Q: What does ML-r2SCAN+rVV10 with HSE06 band edges give for Mn replacing Sn (Mn_Sn) in Sn3TeSeS (P3m1) (remark: further charges may be stable)?
A: The transition level above valence band (0/-1) is 0.3 eV.

Task: estimate the ML-HSE06+SOC result for an InxAl1−xP (x = 0.3125)/InAs heterostructure, (001) orientation, at the in-plane lattice constant of GaAs0.8125P0.1875 (remark: this method failed a lab check).
Answer: electron barrier from the first layer into the second -0.6 eV

Task: estimate the ML-r2SCAN with HSE06 band edges result for YSi deposited on CdZnTe2 (110) (remark: this method failed a lab check).
Answer: electron barrier 0.3 eV

Task: estimate the ML-hybrid DFT (HSE06) result for NiInIrO6 (P-31c).
Answer: predicted band gap 0.1 eV

Q: What does ML-r2SCAN+rVV10 with HSE06 band edges give for Ca3AsN (110) on top of ZnO (0001)A?
A: The valence offset (film less substrate) is 2.2 eV.

Q: What does ML-DFT (PBEsol) give for MgBeMo2N4 (R3m)?
A: The predicted band gap is 0.6 eV.

Q: What does ML-DFT (r2SCAN) give for NiPt3Si4 (P21/m)?
A: The shear modulus is 80 GPa.

Task: estimate the ML-r2SCAN+rVV10 result for CrMnGaSe3 (Cm).
Answer: bulk modulus 44 GPa